{"formula": "CaAgY", "sg": "Pnma", "case": "(120) facet", "xc": "ML-DFT (r2SCAN)", "work function [eV]": 3.0}
{"formula": "Hf2VAl3", "sg": "R-3m", "case": "(02-21) facet", "xc": "ML-DFT-PBEsol", "work function [eV]": 4.0}
{"formula": "Fe3O5", "sg": "Ima2", "case": "(411) facet", "xc": "ML-DFT (r2SCAN)", "work function [eV]": 6.0}
{"formula": "Ca6C5", "sg": "C2/m", "case": "(131) facet", "xc": "ML-DFT (r2SCAN)", "work function [eV]": 2.7}
{"formula": "ScIrMg2", "sg": "Cmcm", "case": "(130) facet", "xc": "ML-DFT (r2SCAN)", "work function [eV]": 3.5}
{"formula": "Ir7GaAs2", "sg": "I4/mmm", "case": "(103) facet", "xc": "ML-DFT (r2SCAN)", "work function [eV]": 4.9}
{"formula": "CaCuAuSi2", "sg": "I-4m2", "case": "(116) facet", "xc": "ML-DFT (r2SCAN)", "work function [eV]": 4.1}
{"formula": "Y2SrZn3", "sg": "Cmmm", "case": "(151) surface", "xc": "ML-DFT (r2SCAN)", "work function [eV]": 3.1}
{"formula": "V14MoIr", "sg": "P4/mmm", "case": "(111) facet", "xc": "ML-DFT (r2SCAN)", "work function [eV]": 4.0}
{"formula": "Y3AgIn5", "sg": "P-62m", "case": "(21-31) facet", "xc": "ML-DFT (r2SCAN)", "work function [eV]": 3.9}
{"formula": "ZnAgP", "sg": "Cm", "case": "(010) facet", "xc": "ML-DFT (r2SCAN)", "work function [eV]": 4.8}
{"formula": "Mn3Mo4", "sg": "R-3m", "case": "(02-21) facet", "xc": "ML-DFT (r2SCAN)", "work function [eV]": 4.0}